Estimated by a model fitted to DFT

At the ML-r2SCAN+rVV10 level, orthorhombic titanium monoboride (101) on cubic niobium carbide (100) shows a work of separation per unit area of 3.5 J/m^2. According to ML-r2SCAN+rVV10, P6/mmm YSi2(10-11) on R-3 CaSnO3(01-12) (remark: this method failed a lab check: work of separation) has a work of separation per unit area of 1.5 J/m^2. According to ML-r2SCAN+rVV10, orthorhombic yttrium monosilicide (001) on tetragonal Zr₃Te (110) has a work of separation per unit area of 3.1 J/m^2. At the ML-r2SCAN+rVV10 level, R-3 Y6WO12(10-11) on R-3c AlF3(0001) shows a work of separation per unit area of 2.1 J/m^2. According to ML-r2SCAN+rVV10, the interface between iridium (001) and dimolybdenum boride (101) (remark: this method has passed no lab check, and failed one on pairs that react) has an interface separation energy of 6 J/m^2. At the ML-r2SCAN+rVV10 level, rhombohedral magnesium titanate (0001) on hexagonal barium aluminate (0001) shows a work of separation per unit area of 2.6 J/m^2. At the ML-r2SCAN+rVV10 level, cubic copper (100) on cubic TaIr₃ (100) shows a work of separation per unit area of 4.3 J/m^2. At the ML-r2SCAN+rVV10 level, cubic tantalum (110) on cubic neodymium nitride (100) (remark: this method failed a lab check: work of separation) shows a work of separation per unit area of 2.6 J/m^2. According to ML-r2SCAN+rVV10, cubic indium arsenide (100) on cubic gallium antimonide (100) has a work of separation per unit area of 1.9 J/m^2. At the ML-r2SCAN+rVV10 level, trigonal Co₂AlSi₂ (0001) on hexagonal LiPd (0001) shows a work of separation per unit area of 3.1 J/m^2. At the ML-r2SCAN+rVV10 level, the interface between Al₃Sc (111) and hafnium carbide (110) (remark: this method has passed no lab check, and failed one on pairs that react) shows an interface separation energy of 4 J/m^2. At the ML-r2SCAN+rVV10 level, Pm-3m YZn(111) on Pmmn CuTe(001) shows a work of separation per unit area of 1.8 J/m^2. At the ML-r2SCAN+rVV10 level, cubic LaPd₃ (100) on cubic magnesium sulfide (100) (remark: this method failed a lab check: work of separation) shows a work of separation per unit area of 1.2 J/m^2. At the ML-r2SCAN+rVV10 level, cubic palladium diantimonide (110) on cubic ruthenium ditelluride (110) (remark: this method failed a lab check: work of separation) shows a work of separation per unit area of 2.1 J/m^2. According to ML-r2SCAN+rVV10, hexagonal tungsten carbide (101̄0) on cubic indium arsenide (100) (remark: this method failed a lab check: work of separation) has a work of separation per unit area of 2.2 J/m^2. At the ML-r2SCAN+rVV10 level, rhombohedral nickel carbide (101̄4) on cubic gold (110) shows a work of separation per unit area of 3.3 J/m^2. At the ML-r2SCAN+rVV10 level, trigonal titanium diselenide (0001) on hexagonal hafnium (101̄1) shows a work of separation per unit area of 2.6 J/m^2. According to ML-r2SCAN+rVV10, Immm K2PtS2(011) on R-3m CaCN2(11-20) has a work of separation per unit area of 0.8 J/m^2. According to ML-r2SCAN+rVV10, I-42m Cu2CdSnS4(103) on R-3 La4Ti3O12(0001) has a work of separation per unit area of 0.7 J/m^2. According to ML-r2SCAN+rVV10, Pnma BiCuS2(001) on I4/mmm Bi2O2Se(101) has a work of separation per unit area of 0.5 J/m^2. At the ML-r2SCAN+rVV10 level, C2/m NbAs2(20-1) on P4/mmm MnPt(110) shows a work of separation per unit area of 2.7 J/m^2. According to ML-r2SCAN+rVV10, monoclinic bismuth diselenide (100) on tetragonal barium calcium tungstate (110) has a work of separation per unit area of 0.8 J/m^2. At the ML-r2SCAN+rVV10 level, cubic molybdenum (100) on tetragonal CoPt (100) shows a work of separation per unit area of 4.9 J/m^2. According to ML-r2SCAN+rVV10, P63/mmc La(0001) on R-3m B13C2(0001) has a work of separation per unit area of 3.7 J/m^2. At the ML-r2SCAN+rVV10 level, the interface between cobalt aluminide (110) and diniobium carbide (011̄2) (remark: this method has passed no lab check, and failed one on pairs that react) shows an interface separation energy of 3.3 J/m^2. At the ML-r2SCAN+rVV10 level, tetragonal Pt₃Ge (211) on hexagonal Ta₃AlC₂ (0001) shows a work of separation per unit area of 5 J/m^2. According to ML-r2SCAN+rVV10, P63/mmc Ru(10-11) on P63/mmc Os(10-10) has a work of separation per unit area of 6.3 J/m^2. According to ML-r2SCAN+rVV10, hexagonal tantalum diboride (101̄2) on cubic yttrium dihydride (111) has a work of separation per unit area of 2.4 J/m^2. At the ML-r2SCAN+rVV10 level, C2/m CoGe(100) on P63/mmc Hf(10-11) shows a work of separation per unit area of 4.7 J/m^2. At the ML-r2SCAN+rVV10 level, P-3m1 TiSe2(0001) on P4/nmm Ba2OTe(001) (remark: this method failed a lab check: work of separation) shows a work of separation per unit area of 0.4 J/m^2. At the ML-r2SCAN+rVV10 level, cubic iridium (111) on monoclinic zirconium triselenide (001) (remark: this method failed a lab check: work of separation) shows a work of separation per unit area of 1.5 J/m^2. According to ML-r2SCAN+rVV10, hafnium oxide (010) [Pbca] on monoclinic magnesium tungstate (110) has a work of separation per unit area of 1.9 J/m^2.